| Formula | Functional | Remark | Gravimetric density [g/cm^3] |
|---|---|---|---|
| amorphous Lu<sub>2</sub>O<sub>3</sub>-doped HfO<sub>2</sub> (22.7 mol% Lu<sub>2</sub>O<sub>3</sub>) | ML-r2SCAN+rVV10 | a learned potential made the glass | 9.41 |
| Ni<sub>62</sub>Ta<sub>11</sub>Y<sub>27</sub> metallic glass | ML-r2SCAN | a learned potential made the glass | 8.23 |
| amorphous N58Ta35Mg7 oxide | ML-r2SCAN+rVV10 | a learned potential made the glass | 5.20 |
| a-Ge<sub>0.79</sub>Ti<sub>0.21</sub>O<sub>2</sub> | ML-r2SCAN+rVV10 | a learned potential made the glass | 3.62 |
| a-Nb<sub>2</sub>O<sub>5</sub>-TiO<sub>2</sub> (38.9 mol% Nb<sub>2</sub>O<sub>5</sub>, balance TiO<sub>2</sub>) | ML-r2SCAN+rVV10 | a learned potential made the glass | 4.22 |
| amorphous Si64Ta34Ti2 oxide | ML-r2SCAN+rVV10 | a learned potential made the glass | 4.10 |
| a-Ti<sub>0.52</sub>Hf<sub>0.48</sub>O<sub>x</sub>N<sub>y</sub> (N/(N+O) = 0.61) | ML-r2SCAN+rVV10 | a learned potential made the glass | 7.24 |
| amorphous Ge52Se48 | ML-r2SCAN+rVV10 | a learned potential made the glass | 4.80 |
| a-Ta<sub>2</sub>O<sub>5</sub>-Bi<sub>2</sub>O<sub>3</sub> (28 mol% Bi<sub>2</sub>O<sub>3</sub>, balance Ta<sub>2</sub>O<sub>5</sub>) | ML-r2SCAN+rVV10 | a learned potential made the glass | 8.02 |
| a-La<sub>19</sub>S<sub>26</sub>Sc<sub>4</sub>Te<sub>51</sub> | ML-r2SCAN+rVV10 | a learned potential made the glass | 5.34 |
| a-Si<sub>0.68</sub>Ba<sub>0.32</sub>O<sub>x</sub>N<sub>y</sub> (N/(N+O) = 0.27) | ML-r2SCAN+rVV10 | a learned potential made the glass | 3.78 |
| amorphous Si50Sr33Nb17 oxynitride with 14% N | ML-r2SCAN+rVV10 | a learned potential made the glass | 3.70 |
| a-In<sub>2</sub>O<sub>3</sub>-Ga<sub>2</sub>O<sub>3</sub>-GeO<sub>2</sub> (20.6 mol% Ga<sub>2</sub>O<sub>3</sub> and 13.1 mol% GeO<sub>2</sub>, balance In<sub>2</sub>O<sub>3</sub>) | ML-r2SCAN+rVV10 | a learned potential made the glass | 6.41 |
| a-In<sub>2</sub>O<sub>3</sub>-ZnO-Al<sub>2</sub>O<sub>3</sub>-SrO (40.3 mol% ZnO, 10.4 mol% SrO and 8.2 mol% Al<sub>2</sub>O<sub>3</sub>, balance In<sub>2</sub>O<sub>3</sub>) | ML-r2SCAN+rVV10 | a learned potential made the glass | 6.04 |
| a-Si<sub>0.81</sub>Te<sub>0.19</sub>O<sub>2</sub> | ML-r2SCAN+rVV10 | a learned potential made the glass | 2.93 |
| a-HfO<sub>2</sub>-Al<sub>2</sub>O<sub>3</sub>-SiO<sub>2</sub> (22.7 mol% Al<sub>2</sub>O<sub>3</sub> and 19.6 mol% SiO<sub>2</sub>, balance HfO<sub>2</sub>) | ML-r2SCAN+rVV10 | a learned potential made the glass | 6.33 |